Estimates, from a fitted model

# ML-estimated bulk modulus [gigapascals]; ML-estimated Debye temperature θ_D [kelvins]
RbTeHOF₄ | 17.2, 197
Ni₂₁ZrY₆ | 140, 365
Pd₂CeBa₂ | 31.5, 137
NaAsSi₂O₆ | 51, 456
Si2Br2O3 | 17.9, 236
Si2F | 44.1, 433
Fe₁.₀₃Cr₀.₀₂Te | 32.4, 190
Bi₂Ir₂Pr | 116, 172